Estimates, from a fitted model

ML-estimated refractive index
HoMgSnAs3 is 3.77
Mg(NH3)2Cl2 (Imma) is 1.59
Li2Mg(SO4)2 is 1.53
Ba3NiSi2O8 is 1.80
CaYHF4 is 1.55
Co2.5Ni0.5V2O8 is 2.22
CsAlP4O12 is 1.55
NaBr2 is 1.77
Li2CaS2O8 is 1.54
RbAlSe2 is 2.00
Sr4Tl2Ca2HgO10 is 2.10
Pb0.591Cd0.1385Ca0.1385Sr0.132F2 is 1.69
Ge2TeH8Cl6 is 1.73
SrZrCl6 is 1.73
BiH3 is 2.69
CuGa0.9In0.1Se2 is 2.95
K2Mo2WO10 is 1.88
lutetium(III) selenide (Lu2Se3) is 2.63
Nd2Sb3CF11 is 1.71
Se0.95Te0.05 is 3.25
Rb2Mg2(MoO4)3 is 1.71
K4LiClO6 is 1.50
Cd0.1SZn0.9 is 2.29
TaAg3S4 is 2.26